{"compound": "a-ZrO2 covered by crystalline ZnWC2, with 2 O/nm² at the interface", "method": "ML-r2SCAN meta-GGA", "remark": "a learned potential made the glass", "unrelaxed work of separation [J/m²]": 3.1}
{"compound": "amorphous Si72Sc28 oxynitride with 5% N", "method": "ML-r2SCAN meta-GGA", "remark": "a learned potential made the glass", "formation energy [eV/atom]": -3.0}